Neural-network predictions for materials that may not exist (not simulated directly)

[ML-r2SCAN+rVV10 with HSE06 band edges] cubic SrTe (100) grown on orthorhombic InS (100): valence offset (film less substrate) = 1.64 eV
[ML-PBEsol] Cr₄C₃N (P6̄m2): phonon-limited resistivity at 300 K = 7.8 μΩ cm
[ML-r2SCAN+rVV10 with HSE06 band edges] Ca₃Se₂S (Cc), selenium vacancy, growth conditions giving the lowest defect formation energy (remark: further charges may be stable): formation energy with Fermi level in mid gap = 0.61 eV
[ML-DD-RSH-CAM] SnNb₂O₆ (C2/c), vanadium on the tin site (remark: further charges may be stable): transition level above valence band (+1/0) = 1.33 eV
[ML-r2SCAN+rVV10] RhTe₂/ML SnS: unrelaxed work of separation = 0.40 J/m²
[ML-r2SCAN] InMo₂O₇F (P2/c) (remark: without LO-TO splitting): highest zone-center phonon = 983 cm⁻¹
[ML-r2SCAN] Ca₂Pd₂As (Immm): plasma frequency = 3.75 eV
[ML-r2SCAN with HSE06 band edges] BaCeV₃PtO₁₂ (P1), native cerium interstitial, growth conditions giving the lowest defect formation energy (remark: further charges may be stable): formation energy with Fermi level in mid gap = 3.24 eV
[ML-r2SCAN] AgCrSnSe₂S₂ (Imm2), (010) slab: surface energy = 0.46 J/m²
[ML-r2SCAN] Ac2Mg6IrPd8 (Ima2): formation energy = -0.64 eV per atom
[ML-r2SCAN] La₄MnPd₃ (Pm): bulk modulus = 59 GPa
[ML-r2SCAN+rVV10] InS (P6̄m2), indium–sulfur anti-site defect pair, charge: 0: energy to exchange two nearby atoms = 4.85 eV